Estimates, from a fitted model

Each compound, then its ML-estimated bandgap [electron-volts]
Tm4Cd3Ag3Sb3S18: 1.67
SePb4Cl6: 2.89
Rb2FeGe3Se8: 1.82
Ca2CeCl7: 4.07
C2/c Tl2Mg0.6Hg2.4Te4: 0.88
Na0.24K0.76F: 10.40
OsS0.02O1.98 (#205): 0.91
Ge0.7Si0.3O2: 5.87
Ni3B6.95Al0.05IO13: 3.75
Sr7H12Cl2: 4.11
Ti2H19C6Cl3: 4.02
Na3CrC6N6: 3.61
Be0.6Zn0.4Se: 3.88
TbAl3S6: 2.86
K2RuCl6 (#225): 1.76
NdB(SbO4)2: 3.49
Na9LiEuP4: 1.03
RbCuI4: 1.46
I4/mmm Ca1.7Ni0.3VO4: 1.08
Zr0.02Hf0.98S2 (#164): 1.93
LiNb0.1Ta0.9O3: 4.29
NaNbS2O7: 3.52
Sr3Sn7Se11S6: 1.60
K3PN3O9F3: 3.98